Neither calculated nor measured, every value below is a machine-learned model's estimate of what the named method would find. Some random noise has been added.

ML-estimated HSE06 puts the complex binding energy for neutral defects (isolated defects minus complex) for the (Zr_i + Re_Ge) complex in diamond-cubic germanium (Fd-3m) at 2.19 eV.
In this work, the binding energy (positive if they attract) (between neutral defects) for Mn on Ge's site next to interstitial Cr in diamond-cubic Ge (Fd-3m) at the ML-estimated HSE06 level is about 2.5 eV.
The ML-estimated r2SCAN+rVV10 prediction for the work of adhesion (energy per area to part the interface into relaxed surfaces, leaving the impurity where the energy is lower) of Nb(110) deposited over hydrogen at an areal density of 8.8 nm^-2 on HfO$_2$(210) (polar orthorhombic hafnia type) (remark: this method failed a lab check: a work of adhesion's change between two substrates) is 1.3 J m-2.
Within ML-estimated r2SCAN+rVV10, the relaxed adhesion energy (work per area to split the interface, minimized over which surface keeps the impurity) for Pt(001) bonded to HfO$_2$($\bar{1}$11) (baddeleyite type) with 5.3e14 atoms/cm² of nitrogen in between (remark: this method failed a lab check: a work of adhesion's change between two substrates) comes to 1.25 J m-2.
The value we adopt for the ML-estimated HSE06 association energy (positive means attraction) for neutral pair from neutral constituents of Re on Si's site next to Sc on Si's site in diamond cubic Si (Fd-3m) is 2.1 eV.
ML-estimated HSE06 puts the E_bind (neutral pair from neutral constituents, isolated defects minus complex) for the Sr–Zr complex (Sr(Ge)–Zr(Ge)) in germanium at about 2.6 eV.
